| Compound | Symmetry | Functional | Result |
|---|---|---|---|
| Ti2ScKO6 | R-3, #148 | ML-PBE0 | ε∞ 3.47 |
| TiNa8P4 | Fd-3m, #227 | ML-HSE06, on the structure from r2SCAN | high-frequency dielectric constant (HSE06) 5.23 |